## FeIr₄MnRh₂ (space group P4/mmm)
ML-r2SCAN meta-GGA results
μ0M: 0.010 T

## F₄Li₂Sr (space group I4̄)
ML-r²SCAN+rVV10 results
predicted Eg^dir (with SOC): 7.86 eV

## Fe₃O₈Re (space group P1)
ML-HSE06 hybrid DFT results
μ0M: 0.001 T

## RbS₂Sb (space group R3̄), (134̄4) face
ML-r2SCAN meta-GGA results
energy of occupied surface states above the valence band maximum: 0.227 eV